Machine-learning estimates, not calculations

[estimated HSE06] m-HfO2, substitutional Be on the Hf site and a single Si atom replacing Hf on neighbouring sites (remark: shallow levels aren't counted): +1/0 level below the conduction band minimum = 4.93 eV